## Ce2PbBaSe2S4 (space group Pmn21)
ML-HSEsol results
high-frequency dielectric constant ε_∞: 8.6